Learned estimates of DFT results for real and hypothetical materials

Zr3Si2 in contact with GaAs(001) / ML-r²SCAN with HSE06 band edges (remark: this method failed a lab check) / electron barrier 0.57 eV
ScB2 on AlGaN2(000-1) / ML-r²SCAN with HSE06 band edges (remark: this method failed a lab check) / electron barrier 0.21 eV
NbC in contact with Si(111) / ML-r²SCAN with HSE06 band edges (remark: this method failed a lab check) / electron barrier 0.39 eV
Ti5Ge3 in contact with diamond(001) / ML-r²SCAN with HSE06 band edges (remark: this method failed a lab check) / electron barrier 3.84 eV
Cr3Ga in contact with InP(110) / ML-r²SCAN with HSE06 band edges (remark: this method failed a lab check) / electron barrier 0.26 eV
ZrC on 3C-SiC(110) / ML-r²SCAN with HSE06 band edges (remark: this method failed a lab check) / electron barrier 0.47 eV
Pt3Pb in contact with Si(001) / ML-r²SCAN with HSE06 band edges (remark: this method failed a lab check) / electron barrier 0.64 eV
V3Ir in contact with diamond(111) / ML-r²SCAN with HSE06 band edges (remark: this method failed a lab check) / electron barrier 3.92 eV
IrSn2 on ZnS(110) / ML-r²SCAN with HSE06 band edges (remark: this method failed a lab check) / electron barrier 1.63 eV
Ta2AlC in contact with AlGaAs2(001) / ML-r²SCAN with HSE06 band edges (remark: this method failed a lab check) / electron barrier 0.68 eV
HfGa3 in contact with diamond(110) / ML-r²SCAN with HSE06 band edges (remark: this method failed a lab check) / electron barrier 4.26 eV
ErZn12 in contact with InAs(001) / ML-r²SCAN with HSE06 band edges (remark: this method failed a lab check; 4f levels left out) / electron barrier -0.48 eV